Surrogate-model predictions

With surrogate r2SCAN+rVV10, we obtain for Ti2GaN(0001) grown on AlAs(111)B (remark: this method failed a lab check: work of separation) a work of separation of 3.6 J/m².
Calculations on Cu(001) on TiAl-ended Ti3AlN(001) (antiperovskite structure) with surrogate r2SCAN+rVV10 (remark: this method has passed no lab check, and failed one on pairs that react) yield a work of separation of 3.1 J/m².